These calculated values have been blurred a little, so none is exact

Crystal & Symmetry & System & Theory & Binding energy (positive if they attract) (between neutral defects) [eV] \\
\hline
InGaZnO4 & P2/m & Al on Zn's site next to interstitial H, an ordered alloy & approximate HSE06 & -0.94 \\